{"formula": "amorphous Al0.7Sc0.3O0.91N0.39 on 4H-SiC", "xc": "ML-r2SCAN with hybrid band edges", "remark": "a learned potential made the glass; this method failed a lab check", "electron barrier [eV]": 0.69}
{"formula": "MgSrTe4", "sg": "No. 125", "case": "300 K", "xc": "ML-r2SCAN+rVV10", "isotopically pure lattice thermal conductivity [W/(m K)]": 1.68}
{"formula": "Mg4As2Se", "sg": "Fd-3m", "xc": "ML-HSEsol", "remark": "without LO-TO splitting", "highest zone-center phonon frequency [cm-1]": 337}
{"formula": "CuZnGe2O6", "sg": "No. 15", "xc": "ML-r2SCAN meta-GGA", "static dielectric constant": 9.4}
{"formula": "interface of AlPSb (Sb content 31.25%) with In0.375Ga0.625As0.375P0.625, (110) orientation, at the in-plane lattice constant of GaAs", "xc": "ML-HSE06 + SOC", "remark": "this method failed a lab check", "electron barrier from the first layer into the second [eV]": 0.13}
{"formula": "LiAlSnS4", "sg": "Imma", "case": "neutral S vacancy, S-rich", "xc": "ML-r2SCAN meta-GGA", "formation energy [eV]": 1.95}
{"formula": "orthorhombic SnS (100) deposited on tetragonal PdSe (100)", "xc": "ML-r2SCAN+rVV10 with HSE06 band edges", "valence offset (film less substrate) [eV]": 0.33}
{"formula": "C8H12N2O3", "sg": "No. 2", "case": "native oxygen interstitial", "xc": "ML-r2SCAN with HSE06 band edges", "remark": "further charges may be stable", "transition level above valence band (+1/0) [eV]": 0.63}
{"formula": "Cu (001)/Mg-terminated aluminium diboride-type MgB2 (0001) interface", "xc": "ML-r2SCAN+rVV10", "remark": "this method failed a lab check", "work of separation [J/m²]": 2.91}
{"formula": "Cu2HgSiTe3Se", "sg": "No. 8", "case": "bromine substitutional on selenium", "xc": "ML-r2SCAN+rVV10 with HSE06 band edges", "remark": "further charges may be stable", "transition level above valence band (+1/0) [eV]": 0.69}
{"formula": "Nd2Hg7", "sg": "P-3m1", "case": "(01-11) surface", "xc": "ML-r2SCAN meta-GGA", "work function [eV]": 3.70}
{"formula": "CaNiAs4O12", "sg": "No. 2", "case": "300 K", "xc": "ML-r2SCAN+U", "isotopically pure lattice thermal conductivity [W/(m K)]": 4.9}
{"formula": "ruthenium metal", "sg": "No. 194", "case": "isolated Ta impurity", "xc": "ML-r2SCAN meta-GGA", "heat of solution from its element [eV]": -0.71}
{"formula": "Ta3Mn(214) slab", "sg": "No. 123", "xc": "ML-r2SCAN meta-GGA", "surface energy [J/m2]": 3.00}
{"formula": "tetragonal Ba4As2O (110)/tetragonal TiAl (110) interface", "xc": "ML-r2SCAN+rVV10", "remark": "this method failed a lab check", "work of separation [J/m²]": 0.89}
{"formula": "amorphous Zn0.56Sr0.39Ga0.05O1.03", "xc": "ML-r2SCAN+rVV10", "remark": "a learned potential made the glass", "density [g/cm³]": 5.03}